# Surrogate-model predictions for possibly hypothetical materials

## MgZn2CrN4 in Pmn21
ML-r2SCAN results
electron band mass: 1.93 m_0

## VO2F in Cc
ML-r2SCAN results
electron band mass: 1.62 m_0

## C16H12Cl2CoN8 in P-1
ML-r2SCAN+rVV10 results
electron band mass: 12.4 m_0

## Ca<sub>6</sub>Ac<sub>3</sub>PaInSb<sub>3</sub>O<sub>22</sub> in P-1
ML-r2SCAN results
electron band mass: 9.0 m_0